Surrogate-model predictions

Sr₃Ti₂O₇(001) covered by titanium silicon carbide (0001)
functional: ML-r²SCAN+rVV10
remark: this method failed a lab check: work of separation
work of separation (WoS): 1.92 J/m2

calcium zirconate (010) covered by ZrIr₃(100)
functional: ML-r²SCAN+rVV10
remark: this method failed a lab check: work of separation
work of separation (WoS): 2.64 J/m2

P-3m1 SrMg2Sb2(0001) on P-4m2 AlGaAs2(100) [zincblende (110)]
functional: ML-r²SCAN+rVV10
work of separation (WoS): 0.84 J/m2

barium(110) on a vanadium nitride (110) (rock salt type) substrate
functional: ML-r²SCAN+rVV10
remark: this method has passed no lab check, and failed one on pairs that react
interfacial cleavage energy: 2.27 J/m2

boron phosphide (111)B covered by magnesium iodide (0001)
functional: ML-r²SCAN+rVV10
work of separation (WoS): 0.21 J/m2

Si₃Ge(210) [diamond structure (310)] covered by platinum(100)
functional: ML-r²SCAN+rVV10
remark: this method failed a lab check: work of separation
work of separation (WoS): 4.66 J/m2

zirconium digermanide (021) covered by LuPd(100)
functional: ML-r²SCAN+rVV10
work of separation (WoS): 2.92 J/m2

tantalum(110) covered by FeNi₃(111)
functional: ML-r²SCAN+rVV10
work of separation (WoS): 5.06 J/m2

Pd(001) on WSi2(001) (molybdenum disilicide structure)
functional: ML-r²SCAN+rVV10
remark: this method has passed no lab check, and failed one on pairs that react
interfacial cleavage energy: 4.84 J/m2

Fd-3m Ti2C(110) on Fm-3m MgO(100)
functional: ML-r²SCAN+rVV10
remark: this method failed a lab check: work of separation
work of separation (WoS): 1.46 J/m2

tantalum oxynitride (100) covered by pentatitanium trisilicide (101̄0)
functional: ML-r²SCAN+rVV10
remark: this method failed a lab check: work of separation
work of separation (WoS): 2.96 J/m2

ceria(111) covered by CuPN₂(100)
functional: ML-r²SCAN+rVV10
work of separation (WoS): 1.4 J/m2